Estimates for ideal, clean interfaces

ML-r²SCAN+rVV10 gives P4mm PbTiO3(100) on Pbca ZnSb(100) a work of separation per unit area of 0.4 J/m2.